## Pb3(SeO3)2Cl2 (space group C2/c)
ML-PBE0 results
electronic permittivity: 4.03

## Mo2SF3 (space group P3m1, no. 156)
ML-r2SCAN+rVV10 results
shear modulus: 21.2 GPa

## NaNO3(11-20)/V3B4(112)
ML-r2SCAN+rVV10 results
remark: this method failed a lab check
work of separation: 2.01 J/m²

## HgInAlS4 (space group I-4, no. 82)
ML-HSE06+D3 results
predicted band gap: 2.70 eV

## HfPd5As2 (space group I4/mmm, no. 139)
ML-r2SCAN results
predicted band gap: 0.00 eV

## Na16Hg3Te8 (space group P4/mmm, no. 123)
ML-r2SCAN and r2SCAN+rVV10 results
static permittivity: 11.4

## amorphous Zn0.55Al0.45O1.225
ML-r2SCAN+rVV10 results
remark: a learned potential made the glass
formation energy: -2.39 eV/atom

## Na2CuF6 (space group P21/c, no. 14)
ML-HSE06 results
predicted band gap: 2.29 eV

## Fe3Si on top of H-terminated diamond(100)
ML-r2SCAN with HSE06 band edges results
remark: this method failed a lab check
electron barrier: 4.91 eV

## NaScO2 (space group R-3m, no. 166), neutral O vacancy, oxygen-rich environment
ML-r2SCAN results
defect formation energy: 7.25 eV

## Zr5InBi3 (space group P63/mcm, no. 193), (21-30) slab
ML-r2SCAN results
work function: 3.89 eV

## a-SiO2/(Ce,La)Ox/a-HfO2 (interlayer with Ce:La = 50:50 and 3.6×10¹⁴ cations cm⁻²)
ML-r2SCAN results
remark: a learned potential made the glass; this method failed a lab check; the HfO2 is largely crystalline
threshold shift: -0.541 V